ZrTh7O16 (Immm) by ML-HSE06 -> electronic permittivity 4.3
LiWS2(AsS4)·4H2O (P4/n, no. 85) by ML-HSE06 -> electronic permittivity 3.5
Pb2MgWO6 (R3) by ML-HSE06 -> electronic permittivity 5.3
RhSnF7 (C222_1, no. 20) by ML-r2SCAN -> electronic permittivity 3.0
Ca3NiO4 (R-3c, no. 167) by ML-HSE06 -> electronic permittivity 3.8
sulvanite-type copper vanadium selenide by ML-r2SCAN and r2SCAN+rVV10 -> electronic permittivity 7.8
Li2SeS3 (P3m1, no. 156) by ML-HSE06 -> electronic permittivity 6.6
Mg6BeSn3As6P2 (C2/m, no. 12) by ML-r2SCAN -> electronic permittivity by r2SCAN 11
Ti2Os3As2 (R3m) by ML-HSE06 -> electronic permittivity 22
Ca2Ti5O12 (P-1, no. 2) by ML-r2SCAN -> electronic permittivity 5.0
Lu2N2Te (C2/c, no. 15) by ML-HSE06 -> electronic permittivity 9
In8Al4SbAs11 (Pm, no. 6) by ML-r2SCAN -> electronic permittivity by r2SCAN 11
Ac3FeO6 (Cmc2_1, no. 36) by ML-r2SCAN+U and HSE06 -> electronic permittivity 3.9
Sr11Sc14O32 (C2, no. 5) by ML-HSE06 -> electronic permittivity 3.6
Mg31CaO32 (Pm-3m, no. 221) by ML-HSE06 -> electronic permittivity 3.0
Rb2WI2Br4 (I4/mmm, no. 139) by ML-r2SCAN+U+rVV10 and HSE06 -> electronic permittivity 3.8